GaTeF (space group P21/c) / ML-r2SCAN meta-GGA / E_f: -1.44 eV/atom